PrYCrAgSe5 in Cmce was studied in ML-r2SCAN + SOC, where its conduction-band spin splitting Δ_c equals 0 meV. Within ML-r2SCAN + SOC, BeSiF₆ in Fmmm is found to have a conduction-band spin splitting Δ_c of 0 meV. Ag₁₂Mg₅Ba₃F₂₈ in Cmmm was studied in ML-r2SCAN + SOC, where its conduction-band spin splitting Δ_c equals 0 meV. HfAg₃CsSe₄ in P4̄3m was studied in ML-r2SCAN + SOC, where its conduction-band spin splitting Δ_c equals 0 meV. PaRb₂CsO₄ in C2/m was studied in ML-r2SCAN + SOC, where its conduction-band spin splitting Δ_c equals 0 meV. Within ML-r2SCAN + SOC, NbBa₃RbB₂O₁₄ in Cmm2 is found to have a conduction-band spin splitting Δ_c of 0 meV. Within ML-r2SCAN + SOC, BiY₂Rb₃Se₆ in C2/m is found to have a conduction-band spin splitting Δ_c of 0 meV. OsCa₃NaO₆ in R3̄c was studied in ML-r2SCAN + SOC, where its conduction-band spin splitting Δ_c equals 0 meV. K3Li3Zn2H10 in P-1 was studied in ML-r2SCAN + SOC, where its conduction-band spin splitting Δ_c equals 0 meV. Within ML-r2SCAN + SOC, Ni₃Zr₅P₂S₄O₁₅ in C222 is found to have a conduction-band spin splitting Δ_c of 0 meV. Within ML-r2SCAN + SOC, C₈H₁₀RbPO₆Se in P1̄ is found to have a conduction-band spin splitting Δ_c of 0 meV. H₂ZrTeO₆ in Fm3̄m was studied in ML-r2SCAN + SOC, where its conduction-band spin splitting Δ_c equals 0 meV.